Formula  Symmetry  Case  Method  Remark  Result
tetragonal PdK₂RbF₅  P4/mbm  -  ML-r2SCAN  -  static ε_r 6.8
cubic ScAs(100)/β-TeO₃(0001) junction  -  -  ML-r²SCAN+rVV10  this method failed a lab check  separation work 3.44 J m⁻²
rhombohedral HgCaPo₂  R3̄m  (101̄1) surface plane  ML-r²SCAN+rVV10  -  surface energy σ 0.33 J m⁻²
ScRh/Si(110) metal-semiconductor junction, with interfacial Mg  -  -  ML-r²SCAN with HSE06 band edges  this method failed a lab check  barrier height Φ_Bn 0.39 eV
trigonal Ni₃P₂Se₈  P3̄m1  -  ML-r²SCAN+rVV10  -  E_f -0.19 eV atom⁻¹
B2 LiTl(110) contact to rhombohedral CaCO₃(101̄1)  -  -  ML-r²SCAN+rVV10 with HSE06 band edges  this method failed a lab check  barrier height Φ_Bn 2.47 eV
HfZr2Se2  I4/mmm  -  ML-r2SCAN  -  K_0 70 GPa
Sr2KO2Cl  Pc  -  ML-GW (G0W0@r²SCAN)  -  estimated band-gap energy 5.11 eV
trigonal CdCa₂Te₃  P3̄m1  (0001) surface plane  ML-r²SCAN+rVV10  -  IP 5.59 eV
orthorhombic Sc₃Al₇Si₂Ni₈Ag₃  Immm  -  ML-r2SCAN  without LO-TO splitting  highest Γ-point phonon frequency 443 cm^-1
PdP3O9  Cc  -  ML-r2SCAN  -  high-frequency relative permittivity 3.57
monoclinic AlTaYBO₇  C2/m  (311̄) surface plane  ML-RPBE  -  DFT (RPBE) adsorption energy for H* 0.69 eV
tetragonal GeTe₂  I4̄2d  Zn(Ge)  ML-r²SCAN with HSE06 band edges  further charges may be stable  (0/-) charge transition level above the VBM 0.14 eV
orthorhombic Pd₃NiO₆  Cmmm  -  ML-r²SCAN+U  -  K_0 202 GPa
Ta₃Co on a ZrO₂ substrate  -  -  ML-r2SCAN  a learned potential made the glass  work of separation with slabs frozen at the interface geometry 3.64 J m⁻²
tetragonal MnGaCu₂Te₄  I4̄2m  -  ML-r²SCAN+rVV10  -  shear modulus 14.3 GPa